## LuMo (#65)
ML-r2SCAN, from the Fermi surface results
mean plasma frequency: 4.54 eV

## DyGaAl (P63/mmc)
ML-r²SCAN results
plasma frequency: 4.68 eV